{"formula": "Mg8VO9", "sg": "No. 164", "xc": "ML-r2SCAN meta-GGA", "high-frequency dielectric constant": 3.34}
{"formula": "Rb4WO5", "sg": "No. 2", "xc": "ML-r2SCAN meta-GGA", "high-frequency dielectric constant": 2.90}
{"formula": "TlLaTeSe", "sg": "No. 65", "xc": "ML-HSE06 hybrid DFT", "high-frequency dielectric constant": 7.88}
{"formula": "Lu3InO6", "sg": "No. 206", "xc": "ML-HSE06, on the structure from r2SCAN", "high-frequency dielectric constant": 3.74}
{"formula": "Ag3TaS4", "sg": "No. 2", "xc": "ML-HSE06 hybrid DFT", "high-frequency dielectric constant": 5.44}
{"formula": "LiCaN", "sg": "P63mc", "xc": "ML-r2SCAN meta-GGA", "ε∞ (r2SCAN)": 5.36}
{"formula": "AlCd2GaTeAs2Se", "sg": "No. 1", "xc": "ML-r2SCAN and r2SCAN+rVV10", "high-frequency dielectric constant": 8.6}
{"formula": "Rb3AgSn2O6", "sg": "C2/m", "xc": "ML-r2SCANh", "high-frequency dielectric constant": 3.56}
{"formula": "Na3Sr3GaP4", "sg": "No. 186", "xc": "ML-HSE06, on the structure from r2SCANh", "high-frequency dielectric constant (HSE06)": 6.34}
{"formula": "Mn(AsF6)2 (manganese(II) hexafluoroarsenate)", "sg": "No. 2", "xc": "ML-r2SCAN+rVV10 and HSE06", "high-frequency dielectric constant": 2.08}
{"formula": "Na3GeTe3", "sg": "No. 14", "xc": "ML-HSE06 hybrid DFT", "high-frequency dielectric constant": 5.77}
{"formula": "BrF (bromine monofluoride)", "sg": "No. 63", "xc": "ML-HSE06 hybrid DFT", "high-frequency dielectric constant": 3.61}
{"formula": "SnP4O12", "sg": "Pbcn", "xc": "ML-r2SCAN+U and PBEsol+U", "high-frequency dielectric constant": 2.54}
{"formula": "Y2Be2SiO7", "sg": "P-421m", "xc": "ML-HSE06 hybrid DFT", "high-frequency dielectric constant": 3.26}
{"formula": "Ba2SrFe2O6", "sg": "No. 139", "xc": "ML-HSE06 hybrid DFT", "high-frequency dielectric constant": 4.34}
{"formula": "BaCaNiF6", "sg": "No. 15", "xc": "ML-r2SCAN+U and HSE06", "high-frequency dielectric constant": 2.09}
{"formula": "CrB4WO12", "sg": "No. 15", "xc": "ML-r2SCAN and r2SCAN+rVV10", "high-frequency dielectric constant": 3.65}
{"formula": "CuFeO2 (cuprous ferrite)", "sg": "No. 12", "xc": "ML-r2SCAN+U and HSE06", "high-frequency dielectric constant": 6.02}
{"formula": "V2O2(CN2)", "sg": "No. 164", "xc": "ML-r2SCAN meta-GGA", "ε∞ (r2SCAN)": 6.41}
{"formula": "NaLiTa6O16", "sg": "No. 38", "xc": "ML-r2SCAN meta-GGA", "high-frequency dielectric constant": 4.99}
{"formula": "RaSnTeO6", "sg": "P-31c", "xc": "ML-HSE06 hybrid DFT", "high-frequency dielectric constant": 3.14}
{"formula": "SrAg2F8", "sg": "I-4", "xc": "ML-r2SCAN meta-GGA", "ε∞ (r2SCAN)": 2.74}
{"formula": "PtBr2F2", "sg": "No. 65", "xc": "ML-r2SCAN meta-GGA", "high-frequency dielectric constant": 6.19}
{"formula": "K2Ag2SeO", "sg": "No. 2", "xc": "ML-r2SCAN and r2SCAN+rVV10", "high-frequency dielectric constant": 4.47}